Estimated by a model fitted to DFT

[ML-estimated HSE06] c-elemental silicon, As_{Si}–Fe_{i} complex: binding energy (positive if they attract) (Fermi level at the valence band's top) = -0.45 eV
[estimated HSE06] zinc-blende gallium(III) arsenide (F-43m, No. 216), beryllium interstitial next to a vanadium interstitial: binding energy (positive if they attract) (between neutral defects) = 0.86 eV
[ML-estimated HSE06] tetragonal rutile stannic oxide, Ag_{Sn}–Mg_{Sn} complex (remark: shallow levels aren't counted): transition level below conduction band (0/-1) = 1.83 eV
[ML-estimated HSE06] ceria (cerium(IV) oxide) (Fm-3m, No. 225), Sc_{Ce}–Fe_{i} complex: binding energy (positive if they attract) (Sc_Ce(-1) + Fe_i(+2) → Sc_Ce–Fe_i(+1)) = 1.09 eV